ML-r2SCAN+rVV10 gives F-43m ZnSe(110) on I4/mcm SrS2(112) (remark: this method failed a lab check) an ideal work of separation (W_sep) of 0.73 J/m2. ML-r2SCAN+rVV10 predicts that monoclinic NbAs2(20-1)/orthorhombic Al4CO4(010) (remark: this method failed a lab check) has an ideal work of separation (W_sep) of 0.84 J/m2. ML-r2SCAN+rVV10 predicts that hexagonal MnAs(10-10)/tetragonal MgGeAs2(110), fit 2 (remark: this method failed a lab check) has an ideal work of separation (W_sep) of 1.12 J/m2. ML-r2SCAN+rVV10 predicts that orthorhombic YGe3(010)/cubic ScS(100) (remark: this method failed a lab check) has an ideal work of separation (W_sep) of 1.54 J/m2. ML-r2SCAN+rVV10 predicts that cubic GeTe(100)/hexagonal NbN(10-10) (remark: this method failed a lab check) has an ideal work of separation (W_sep) of 0.84 J/m2. ML-r2SCAN+rVV10 gives P42/mnm MnF2(110) on Pnma Ca2GeO4(010) (remark: this method failed a lab check) an ideal work of separation (W_sep) of 1.32 J/m2. ML-r2SCAN+rVV10 gives cubic NaCl(100)/rhombohedral CaMgC2O6(21-34) (remark: this method failed a lab check) an ideal work of separation (W_sep) of 0.36 J/m2. ML-r2SCAN+rVV10 predicts that cubic Ti3AlC(100)/cubic ZnS(100) (remark: this method failed a lab check) has an ideal work of separation (W_sep) of 2.23 J/m2. ML-r2SCAN+rVV10 predicts that tetragonal TiAl(110)/cubic TiNiSn(110), fit 2 (remark: this method failed a lab check) has an ideal work of separation (W_sep) of 3.04 J/m2. ML-r2SCAN+rVV10 gives monoclinic AlGa3N4(010) [wurtzite (11-20)]/cubic RuS2(100) (remark: this method failed a lab check) an ideal work of separation (W_sep) of 1.87 J/m2. ML-r2SCAN+rVV10 predicts that orthorhombic SiS2(100)/orthorhombic BiVO4(010) (remark: this method failed a lab check) has an ideal work of separation (W_sep) of 0.23 J/m2. ML-r2SCAN+rVV10 gives cubic InSb(110)/cubic TaN(100) (remark: this method failed a lab check) an ideal work of separation (W_sep) of 1.05 J/m2. ML-r2SCAN+rVV10 gives cubic ZrRu(100)/orthorhombic Ca3Ti2O7(100) (remark: this method failed a lab check) an ideal work of separation (W_sep) of 1.87 J/m2. ML-r2SCAN+rVV10 predicts that Fm-3m HfO2(110) on Fm-3m Co2VZr(111) (remark: this method failed a lab check) has an ideal work of separation (W_sep) of 2.92 J/m2. ML-r2SCAN+rVV10 gives hexagonal Lu(0001)/W(110) [Im-3m] (remark: this method failed a lab check) an ideal work of separation (W_sep) of 3.96 J/m2. ML-r2SCAN+rVV10 gives tetragonal CuAlS2(101)/orthorhombic MgB7(010) (remark: this method failed a lab check) an ideal work of separation (W_sep) of 1.74 J/m2.